Surrogate-model predictions for known or invented materials (not calculations).

When the InxAl1−xAs (x = 0.1875)/AlAs1−xSbx (x = 0.5625) heterojunction on AlAs(001) is calculated with ML-HSE06 with spin–orbit coupling, the predicted bandgap of In0.1875Al0.8125As is 1.9 eV. We ran ML-HSE06 with spin–orbit coupling on the InxAl1−xSb (x = 0.5)/Zn0.9375Mg0.0625Se0.4375Te0.5625 heterojunction on CdS0.125Se0.875(001) and found that its predicted bandgap of In0.5Al0.5Sb is 1.0 eV. We ran ML-HSE06 with spin–orbit coupling on the InxGa1−xN (x = 0.125)/InxAl1−xN (x = 0.0625) heterojunction on Al0.0625Ga0.9375N(0001) and found that its predicted bandgap of In0.125Ga0.875N is 2.7 eV. When the InxGa1−xP (x = 0.4375)/In0.375Al0.375Ga0.25P heterojunction on InP(110) is calculated with ML-HSE06 with spin–orbit coupling, the predicted bandgap of In0.4375Ga0.5625P is 1.1 eV. We ran ML-HSE06 with spin–orbit coupling on the Si1−xGex (x = 0.8125)/Al0.1875Ga0.8125As0.75P0.25 heterojunction on In0.125Al0.875As(001) and found that its predicted bandgap of Si0.1875Ge0.8125 is 0.7 eV. We ran ML-HSE06 with spin–orbit coupling on In0.75Al0.25P/In0.125Al0.875As0.125Sb0.875 on AlSb(001) and found that its predicted bandgap of In0.75Al0.25P is 0.9 eV. When the AlP1−xSbx (x = 0.1875)/Al0.625Ga0.375As0.6875Sb0.3125 heterojunction on GaAs(110) is calculated with ML-HSE06 with spin–orbit coupling, the predicted bandgap of AlP0.8125Sb0.1875 is 1.6 eV. When the InxGa1−xAs (x = 0.5)/AlAs heterojunction on Hg0.125Zn0.875S(001) is calculated with ML-HSE06 with spin–orbit coupling, the predicted bandgap of In0.5Ga0.5As is 0.7 eV. When the In0.5625Al0.4375As0.6875Sb0.3125/InP heterojunction on AlAs0.25Sb0.75(110) is calculated with ML-HSE06 with spin–orbit coupling, the predicted bandgap of In0.5625Al0.4375As0.6875Sb0.3125 is 0.9 eV. When the Si1−xGex (x = 0.5625)/Si0.1875Ge0.78125Sn0.03125 heterojunction on Si(001) is calculated with ML-HSE06 with spin–orbit coupling, the predicted bandgap of Si0.4375Ge0.5625 is 0.7 eV. When the AlSb/CdS1−xSex (x = 0.5625) heterojunction on GaSb(001) is calculated with ML-HSE06 with spin–orbit coupling, the predicted bandgap of AlSb is 1.5 eV. We ran ML-HSE06 with spin–orbit coupling on the HgxZn1−xSe (x = 0.625)/GaAs1−xSbx (x = 0.8125) heterojunction on In0.75Ga0.25Sb(001) and found that its predicted bandgap of Hg0.625Zn0.375Se is 0.12 eV. We ran ML-HSE06 with spin–orbit coupling on the ZnS1−xTex (x = 0.3125)/Zn0.625Cd0.375S0.8125Se0.1875 heterojunction on GaAs(001) and found that its predicted bandgap of ZnS0.6875Te0.3125 is 2.1 eV. We ran ML-HSE06 with spin–orbit coupling on the In0.125Al0.875As0.5Sb0.5/AlSb heterojunction on Al0.9375Ga0.0625Sb(001) and found that its predicted bandgap of In0.125Al0.875As0.5Sb0.5 is 1.2 eV. When In0.3125Ga0.6875As0.125Sb0.875/InAs0.8125Sb0.1875 on InAs(001) is calculated with ML-HSE06 with spin–orbit coupling, the predicted bandgap of In0.3125Ga0.6875As0.125Sb0.875 is 0.32 eV. We ran ML-HSE06 with spin–orbit coupling on the HgxMg1−xS (x = 0.5)/MgS heterojunction on GaAs(110) and found that its predicted bandgap of Hg0.5Mg0.5S is 2.0 eV.